Ag2SnTe2Se (Cmc21), F on Se's site, in the growth that favours it most; ML-r2SCAN+rVV10 with HSE06 band edges (remark: further charges may be stable); defect formation energy with E$_F$ halfway between the VBM and CBM: 1.3 eV
Ga$_2$Ag$_2$Te$_3$S (C2, No. 5), missing gallium atom, in the growth environment that most promotes this defect; ML-r2SCAN with HSE06 band edges (remark: further charges may be stable); defect formation energy with E$_F$ halfway between the VBM and CBM: 1.5 eV
Nd2Pd2O5 (P42/m), Cl on O's site, in the growth that favours it most; ML-r2SCAN with HSE06 band edges (remark: further charges may be stable); defect formation energy with E$_F$ halfway between the VBM and CBM: 2.5 eV
CaZn$_2$As$_2$O$_8$ (P2$_1$/c, No. 14), missing zinc atom, in the growth environment that most promotes this defect; ML-r2SCAN with HSE06 band edges (remark: further charges may be stable); defect formation energy with E$_F$ halfway between the VBM and CBM: 3.2 eV
ZnSr$_2$O$_3$ (Pnma, No. 62), aluminum-for-zinc substitution, in the growth environment that most promotes this defect; ML-r2SCAN with HSE06 band edges (remark: further charges may be stable); defect formation energy with E$_F$ halfway between the VBM and CBM: -0.3 eV
lithium niobite (NbLiO$_2$), hydrogen interstitial; an ML model of the study of a defect (r2SCAN, against HSE06's band edges) (remark: further charges may be stable); defect formation enthalpy at mid-gap E$_F$ under the growth conditions most favourable to the defect: 2.8 eV
La3AlO6 (P-1), interstitial O, in the growth that favours it most; ML-r2SCAN with HSE06 band edges (remark: further charges may be stable); defect formation energy with E$_F$ halfway between the VBM and CBM: 0.1 eV
BeCdTe$_2$ (I-42d, No. 122), sulfur-for-tellurium substitution; an ML model of the study of a defect (r2SCAN+rVV10, against HSE06's band edges, with one trapped carrier's self-interaction removed) (remark: further charges may be stable); defect formation enthalpy at mid-gap E$_F$ under the growth conditions most favourable to the defect: 0.7 eV
CuLaTe$_2$ (R-3m, No. 166), iodine-for-tellurium substitution; an ML model of the study of a defect (r2SCAN+rVV10, against HSE06's band edges, with one trapped carrier's self-interaction removed) (remark: further charges may be stable); defect formation enthalpy at mid-gap E$_F$ under the growth conditions most favourable to the defect: 1.1 eV
La$_3$SbS$_6$ (Cmc2$_1$, No. 36), hydrogen interstitial, in the growth environment that most promotes this defect; ML-r2SCAN+rVV10 with HSE06 band edges (remark: further charges may be stable); defect formation energy with E$_F$ halfway between the VBM and CBM: 1.0 eV
Zn$_2$SiO$_4$ (Pbca, No. 61), copper interstitial; an ML model of the study of a defect (r2SCAN, against HSE06's band edges) (remark: further charges may be stable); defect formation enthalpy at mid-gap E$_F$ under the growth conditions most favourable to the defect: 1.3 eV
Ca2ZrSe4 (Pbam), V on Zr's site; an ML model of the study of a defect (r2SCAN, against HSE06's band edges) (remark: further charges may be stable); defect formation enthalpy at mid-gap E$_F$ under the growth conditions most favourable to the defect: 0.5 eV
CdAg$_2$SiSe$_3$S (Cm, No. 8), boron-for-silicon substitution; an ML model of the study of a defect (r2SCAN+rVV10, against HSE06's band edges) (remark: further charges may be stable); defect formation enthalpy at mid-gap E$_F$ under the growth conditions most favourable to the defect: 0.6 eV
NASICON-type NaHf$_2$As$_3$O$_{12}$, gallium-for-hafnium substitution, in the growth environment that most promotes this defect; ML-r2SCAN with HSE06 band edges (remark: further charges may be stable); defect formation energy with E$_F$ halfway between the VBM and CBM: 0.8 eV
MgCd$_2$Hg$_2$Te$_5$ (I-42d, No. 122), missing tellurium atom, in the growth environment that most promotes this defect; ML-r2SCAN+rVV10 with HSE06 band edges (remark: further charges may be stable); defect formation energy with E$_F$ halfway between the VBM and CBM: 1.5 eV
Sr2LuNbO6 (P21/c), Sr on Nb's site, in the growth that favours it most; ML-r2SCAN with HSE06 band edges (remark: further charges may be stable); defect formation energy with E$_F$ halfway between the VBM and CBM: 2.7 eV